Machine-learning estimates, not calculations

At the surrogate HSE06 level, a nearest-neighbor pair of ruthenium at a carbon site and beryllium replacing a silicon atom in beta-SiC (remark: shallow levels aren't counted) shows a transition level above valence band (+1/0) of 1.27 eV.

According to estimated HSE06, Se on N's site next to Y on Si's site in orthorhombic Si2N2O (remark: shallow levels aren't counted) has a transition level for +2/+1 relative to the VBM of 0.15 eV.

At the ML-estimated HSE06 level, a nearest-neighbor pair of substitutional iron on the aluminum sublattice and chlorine replacing an oxygen atom in corundum (Al2O3) (remark: shallow levels aren't counted) shows a 0/-1 thermodynamic level (from VBM) of 6.84 eV.

At the ML-estimated HSE06 level, As_Zn + V_Zn complex in charge state -2 in ZnS (zinc-blende) shows a rate-limiting migration barrier of 1.8 eV.